Estimates for ideal, clean interfaces

Formula, Theory, Remark, Work of separation [J/m²]
trigonal dititanium oxide (0001)/monoclinic Ni3Sn4(20-1) interface, ML-r²SCAN+rVV10, -, 3.61
hexagonal YCo5(10-10)/cubic TbHg(110) interface, ML-r²SCAN+rVV10, -, 3.27
Im-3m Cs(100) on R-3c Ga2O3(0001), ML-r²SCAN+rVV10, this method failed a lab check: work of separation, 1.08
tetragonal tin(100)/orthorhombic Ti3B4(001) interface, ML-r²SCAN+rVV10, -, 2.82